ordered Ba0.25Sr0.75GdTiFeO6 in P21
functional: ML-HSE06, on the structure from r²SCAN
ion-clamped dielectric constant from the HSE06 hybrid functional: 5.01

Sr5N2Se2 in C2/m
functional: ML-r²SCAN and r²SCAN+rVV10
electronic dielectric constant: 5.49

C23H28N2O5 in C2
functional: ML-r2SCAN
electronic dielectric constant: 2.63

AlMnSbO5 in P-1
functional: ML-HSE06, on the structure from r²SCAN+U
electronic dielectric constant: 3.45

Sr2GeS4 in Ama2
functional: ML-r²SCAN and r²SCAN+rVV10
electronic dielectric constant: 4.64

TiLaSbO6 in P42/nmc
functional: ML-HSE06
electronic dielectric constant: 4.17

α-Gd2S3
functional: ML-HSE06
electronic dielectric constant: 6.96

Ba2MnP4PdS16 in P-1
functional: ML-r2SCAN
electronic dielectric permittivity εel (r2SCAN meta-GGA): 7.55

MnMgF4 in P21/c
functional: ML-HSE06
electronic dielectric constant: 2.09

ZnRaCl2F2 in Cmc21
functional: ML-HSE06, on the structure from r²SCAN
ion-clamped dielectric constant from the HSE06 hybrid functional: 2.75

Sm2SF4 in C2/c
functional: ML-r2SCAN
electronic dielectric constant: 3.71

CeSrN2 in P21/c
functional: ML-r2SCAN
electronic dielectric constant: 8.2

Cr2Co10TePbO24 in P-1
functional: ML-HSE06
electronic dielectric constant: 6.24

PdCdO3 in R-3
functional: ML-r²SCAN and r²SCAN+rVV10
electronic dielectric constant: 8.0

CaCrO5P in C2/c
functional: ML-r²SCAN+U and HSE06
electronic dielectric constant: 3.38

Ga2BaSe2S2 in Cccm
functional: ML-HSE06
electronic dielectric constant: 4.92

Nb8Na23O32 in Cm
functional: ML-HSE06
electronic dielectric constant: 2.96

WScLaSr3O9 in P2
functional: ML-r2SCAN
electronic dielectric constant: 4.26

AgCu6ZrO4 in Cmce
functional: ML-r²SCAN+U and HSE06
electronic dielectric constant: 7.00

MgCd3Si3Ag6Se13 in I-4
functional: ML-HSE06, on the structure from r²SCAN
ion-clamped dielectric constant from the HSE06 hybrid functional: 6.17

GaAgOSe in P21/c
functional: ML-HSE06
electronic dielectric constant: 5.36

NaLiPbF6 in P-31c
functional: ML-HSE06
electronic dielectric constant: 2.12

Al2Mg3Ge3O12 in Ia-3d
functional: ML-r2SCAN
electronic dielectric constant: 3.18

Cs8As2Te in Immm
functional: ML-HSE06
electronic dielectric constant: 5.36